Estimates for ideal, clean interfaces

| Crystal | Theory | Remark | Result |
|---|---|---|---|
| film of rhombohedral TlErS₂(0001) on rhombohedral Sr₂NI(0001) | ML-r²SCAN+rVV10 | - | work of interfacial separation 0.27 J m-2 |
| film of cubic Ba₃SnO(110) on C15 NdPt₂(110) | ML-r²SCAN+rVV10 | - | work of interfacial separation 1.78 J m-2 |
| film of orthorhombic Pd₃S(001) on cubic CoAl(110) | ML-r²SCAN+rVV10 | - | work of interfacial separation 2.74 J m-2 |
| film of orthorhombic Co₂Si(001) on hexagonal WS₂(0001) | ML-r²SCAN+rVV10 | this method failed a lab check: work of separation | work of interfacial separation 0.8 J m-2 |
| Ta-terminated ε-TaN-type TaN(0001)–V(110) interface | ML-r²SCAN+rVV10 | this method has passed no lab check, and failed one on pairs that react | work of separation (WoS) 5.52 J m-2 |
| Si₂N₂O(010)–Cu₃Au(111) interface | ML-r²SCAN+rVV10 | this method failed its lab check | work of separation (WoS) 1.59 J m-2 |
| film of orthorhombic KO(110) on orthorhombic ZnSiN₂(100) | ML-r²SCAN+rVV10 | - | work of interfacial separation 2.06 J m-2 |
| film of MAX-phase Ti₂AlN(0001) on cementite-type Cr₃C(010) | ML-r²SCAN+rVV10 | - | work of interfacial separation 5.87 J m-2 |
| MgWO₄(010)–Tl(0001) interface | ML-r²SCAN+rVV10 | this method failed a lab check: a work of adhesion's change between two substrates | work of separation (WoS) 0.42 J m-2 |
| film of cubic Cu₃NbSe₄(110) on perovskite LaLuO₃(100) | ML-r²SCAN+rVV10 | - | work of interfacial separation 0.99 J m-2 |
| Fd-3m TiW(111) [bcc (111)] on P63/mmc NbSe2(0001) | ML-r²SCAN+rVV10 | - | work of interfacial separation 2.79 J m-2 |
| Nb₂O₅(110)–AgMg(110) interface | ML-r²SCAN+rVV10 | this method failed a lab check: a work of adhesion's change between two substrates | work of separation (WoS) 1.45 J m-2 |
| film of tetragonal Tb₂O₂Te(101) on tetragonal Sr₄As₂O(101) | ML-r²SCAN+rVV10 | - | work of interfacial separation 0.95 J m-2 |
| film of Pu2C3-type Y₂C₃(100) on triclinic Nb₂Se₉(001) | ML-r²SCAN+rVV10 | this method failed a lab check: work of separation | work of interfacial separation 2.51 J m-2 |
| film of rhombohedral Sb(0001) on monoclinic LuNbO₄(221̄) | ML-r²SCAN+rVV10 | this method failed a lab check: work of separation | work of interfacial separation 0.42 J m-2 |
| Fm-3m GdSb(100) on Pnma Cr3C2(001) | ML-r²SCAN+rVV10 | - | work of interfacial separation 2.77 J m-2 |